Estimates for ideal, clean interfaces

With ML-estimated r2SCAN+rVV10, we obtain for P63/mmc Ta2AlC(0001) on Pca21 ZrO2(100) (remark: this method failed a lab check: work of separation) a work of interfacial separation of 2.87 J m⁻². Calculations on the InGaSb2(100) [P-4m2] [zincblende (110)]/LaRhO3(001) [Pnma] interface with ML-estimated r2SCAN+rVV10 yield a work of interfacial separation of 1.38 J m⁻².